Estimates, from a fitted model

Columns: ML-estimated thermal conductivity [W/(cm K)]; ML-estimated highest Raman-active frequency [cm⁻¹]; ML-estimated shear modulus [GPa]; ML-estimated melting point T_m [kelvin]; ML-estimated average volume per atom [Å³ per atom]
CaNi₄As₂ = 0.142 288 55 1400 14.5
RbFe₁.₉₂Mg₀.₀₈Se₂ = 0.0124 296 17.0 1300 23
triclinic Re₃S₄Cl [No. 2] = 0.0239 492 19.4 1200 21
K0.2Rb0.8YS2 = 0.0282 287 28.2 1800 27
hexagonal Sc₀.₀₁Al₀.₉₉N [No. 186] = 0.86 762 126 2800 10.5
La2Mo = 0.0395 182 17.6 1100 29
Ba₂BiInTe₅ = 0.00475 175 16.3 1100 36
Ag₂C₂O₅ = 0.0112 1692 12.6 750 12.2
VCr₂In = 0.085 284 67 1500 14.8
Mg₂Ge₀.₉Si₀.₁ = 0.0426 271 46.4 1300 22
Fe0.05Sn3.95As3 [R-3m] = 0.181 176 30.8 750 25
TiSnTe₃ = 0.0083 246 17.3 1100 29
BiGaSe₃ = 0.0075 262 15.5 980 27
SAs₃ = 0.0267 351 13.5 670 24
Ag4B3Cl3O5 = 0.0108 1338 13.0 830 15.1
Ti₀.₉₀₆₃Zr₀.₁₀₀₇S₂ = 0.0444 377 28.3 1400 19.5
KAg5Se3 = 0.00250 200 13.1 1100 23
TiTl₃Se₄ = 0.00279 330 8.5 870 29
Sc₄Sb₃ = 0.0215 269 40.5 2000 23
Cu₀.₆₈Ag₀.₃As₀.₁In₀.₉Te₂ = 0.0126 200 17.1 940 30
cubic La₃Ga₅O₁₂ [No. 230] = 0.061 753 71 2000 12.9
Cs₆Nb₄W₃O₁₉ = 0.0215 812 45.1 1600 16.2
Sr₃ZrHfRuO₉ = 0.0270 819 78 2300 13.2
Dy₄Si₃O₁₂ = 0.0351 1008 66 2200 12.7